Estimates, from a fitted model

Mg₂Ge₀.₁Si₀.₉ has an ML-estimated bulk modulus B that is 57 GPa.
Subject: CaSnSe₃ ML-estimated high-frequency dielectric constant
Hi, the value is 8.
If I recall correctly, K₃Er₃Cu₂O₃F₁₀ has an ML-estimated formation enthalpy of -3.26 eV/atom.
Cr₅GeC₂ / ML-estimated elastic constant C44 / 83 GPa
Under ambient conditions, Cu0.68In0.448Al0.192Ge0.35S2 has an ML-estimated band gap of 2.63 electronvolts.
In addition, the ML-estimated band gap E_g of Br₂O is 2.47 eV.
For comparison, Nd₄SiO₈ has an ML-estimated atomic volume of 14.32 Å³.
Here, Ba3B2Ru4O14 has an ML-estimated index of refraction of 2.5.
ScIO [P4/nmm] (room temperature) — ML-estimated formation energy: -2.83 eV/atom
CsIn₇Se₁₁ displays an ML-estimated band gap energy of 2.02 eV.
IIRC the ML-estimated c lattice parameter of trigonal H₂LaO₉RbS₂ (P3₁21, #152) is around 11.91 Å.
For the model, SrTe₀.₂₅Se₀.₇₅ gets an ML-estimated fundamental gap of 3.7 eV.